{"compound": "MgZrNi2Bi2", "space_group": "Cc, monoclinic", "method": "ML-r²SCAN", "shear modulus [GPa]": 57}
{"compound": "Pr6Si4Ge2P2S23", "space_group": "P-1, triclinic", "method": "ML-r²SCAN", "shear modulus [GPa]": 18.5}
{"compound": "NaNb3O6", "space_group": "Immm, orthorhombic", "method": "ML-r²SCAN", "shear modulus [GPa]": 87}
{"compound": "HfMnAs", "space_group": "P21/m", "method": "ML-r²SCAN", "shear modulus [GPa]": 78}